Formula  Space group  Method  Predicted band gap [eV]
BaZn14O8  Cmmm, orthorhombic  ML-r²SCAN+U  0.0
Ca6PoSe5  C2/m, monoclinic  ML-r²SCAN+rVV10  2.1